At the ML-DFT (r2SCAN) level, the tetragonal LaYRu4P4 (111) surface (space group P4/mmm) shows a work function of 4.0 eV.
At the ML-DFT (r2SCAN) level, the Ni–Ta antisite pair in orthorhombic Ta2NiP (space group Amm2) (charge: 0) shows an energy required to interchange two atoms on nearby lattice sites of 3.3 eV.
At the ML-DFT (r2SCAN) level, orthorhombic RbY(PoO3)2 (space group Pnma) shows a bulk elastic modulus of 50 GPa.
According to ML-DFT (r2SCAN), monoclinic Mn2Co2AgIr4 (space group Cm) has a ħω_p of 3.3 eV.
According to ML-RPBE, the hexagonal GaV3O9 (10-12) surface (space group P63/m) has an E_ads(O) from RPBE of 3.2 eV.
According to ML-r²SCAN+rVV10 with HSE06 band edges, single-layer SnSe2 in contact with Ru(0001) (remark: this method failed a lab check) has an n-type SBH of 0.3 eV.
According to ML-hybrid DFT (HSE06), monoclinic Ca9Mn9Co4Sb4O52 (space group C2/c) has a predicted bandgap energy of 2.1 eV.
According to ML-r²SCAN with HSE06 band edges, a scandium dopant on a barium site (Sc_{Ba}) in orthorhombic BaGe2O5 (barium digermanate) (space group Cmce) (remark: further charges may be stable) has a (+/0) thermodynamic transition level above the valence band edge of 3.6 eV.
According to ML-DFT (r2SCAN), cubic Be3GeP2S9 (space group Fm-3m) has a clamped-ion dielectric permittivity ε(∞) of 6.0.
At the ML-DFT (r2SCAN) level, amorphous Te0.52Ni0.23Se0.15As0.1 (remark: a learned potential made the glass) shows a static dielectric constant of 24.
According to ML-r²SCAN+U, monoclinic ZnFeIn2Ga2O7N (space group Cm) has an electron effective mass of 0.3 m0.
According to ML-r²SCAN+rVV10, tetragonal LiZn2GaSe4 (space group I-42m) (temperature: 300) has a r2SCAN-BTE orientationally averaged lattice thermal conductivity at 300 K in the isotopically pure limit of 12 W/(m K).